Machine-learning estimates, not calculations

| Formula | Method | Remark | Interfacial work of separation [J/m²] |
|---|---|---|---|
| RuAl(110) on a LiO(11-20) substrate | surrogate r2SCAN+rVV10 | this method failed a lab check: work of separation | 4.84 |
| TaMoN(001) on a Ti5Si4(001) substrate | surrogate r2SCAN+rVV10 | - | 2.28 |